## ScMnAl3Ga3Pd8 (P-4m2)
ML-r2SCAN meta-GGA results
shear modulus: 35.7 GPa

## Y2AlGe3 (Pnma)
ML-r2SCAN, quasi-harmonic to first order results
mean linear thermal expansion at 300 K by r2SCAN: 12.9 10⁻⁶/K